| Formula | Symmetry | System | Method | Remark | Result |
|---|---|---|---|---|---|
| Rb72SbO72P23 | P3m1 | - | ML-HSE | - | estimated band gap 1.85 eV |
| C5H8NO3PS | P21/c, monoclinic | S vacancy hopping, ion charge: 2, path: the easiest | ML-r2SCAN on a learned potential's paths | - | migration barrier 1.06 eV |
| CrMo3Na4O20U2 | Fm-3m, cubic | - | ML-r²SCAN | - | estimated band gap 2.24 eV |
| (210) AuNb6Rh surface | Pm-3, cubic | - | ML-r²SCAN | - | work function 4.12 eV |
| BFe2Si6 | Fm-3m, cubic | - | ML-r²SCAN | - | plasma frequency 3.47 eV |
| V3IrGe2C | Fd-3m | - | ML-GGA-PBEsol | - | formation energy -0.46 eV per atom |
| (110) LaNiO2 surface | Cmcm, orthorhombic | - | ML-r²SCAN | - | adsorption energy of O by r2SCAN 0.47 eV |
| amorphous Hf49La31Sc20 oxide | - | - | ML-r2SCAN+rVV10 | a learned potential made the glass | Young's modulus 117 GPa |
| FLuO3Se | P21/m, monoclinic | Zr at the Lu position (Zr_Lu) | ML-HSE | further charges may be stable | transition level above valence band (0/-1) 3.99 eV |
| Ag2CS3 | P21/c, monoclinic | Ag vacancy hopping, ion charge: 1, path: the easiest | ML-r2SCAN on a learned potential's paths | - | migration barrier 0.18 eV |
| melt-quenched amorphous Al31.7Hf11.1O32N25.2 | - | - | ML-r2SCAN+rVV10 | a learned potential made the glass | Young's modulus 178 GPa |
| amorphous Er0.7Nd0.3O1.5 on monolayer WS2 | - | - | ML-r2SCAN with hybrid band edges | a learned potential made the glass; this method failed a lab check; 4f levels left out | electron barrier 3.08 eV |
| Al2O6SrZr | R-3, rhombohedral | at 300 K | ML-r²SCAN | - | isotopically pure lattice thermal conductivity 6.6 W/(m K) |
| melt-quenched amorphous Si38.7Al2O16.6N42.6 | - | - | ML-r²SCAN | a learned potential made the glass | static dielectric constant 7.5 |
| interface between NbO1.52N0.65 and Ga2AsSb | - | - | ML-r2SCAN with hybrid band edges | a learned potential made the glass; this method failed a lab check | electron barrier 0.62 eV |
| melt-quenched amorphous Y/Ta-doped SiO2 (10 cation % Y and 9 cation % Ta) | - | - | ML-r²SCAN | a learned potential made the glass | estimated gap with tail states 4.36 eV |
| Al2O3–Ni3Hf interface, with 4.5 O/nm² at the interface | - | - | ML-r²SCAN | a learned potential made the glass | unrelaxed work of separation 3.05 J/m² |
| MoRh | Pm-3m | - | ML-r²SCAN | - | resistivity at 300 K 10.9 μΩ cm |
| LuZr2As3 | R-3m | - | ML-r²SCAN | - | plasma frequency 4.05 eV |
| zirconia (ZrO2) | P42/mnm, tetragonal | (110) face | ML-r2SCAN+U | - | ionization potential 7.47 eV |
| (0001) MnO6SnY2 surface | R3, rhombohedral | - | ML-r2SCAN+rVV10 | - | surface energy 1.21 J/m² |
| H4I5In4N | Cmm2, orthorhombic | - | ML-r²SCAN | - | electronic permittivity by r2SCAN 6.69 |
| gadolinium oxide (Gd2O3) | P63mc, hexagonal | N at the O position (N_O), in the growth that favours it most | ML-r2SCAN with HSE06 band edges | further charges may be stable | formation energy with Fermi level in mid gap 1.22 eV |
| (110) Ta2TcZr2 surface | P4/mbm, tetragonal | - | ML-r²SCAN | - | work function 3.82 eV |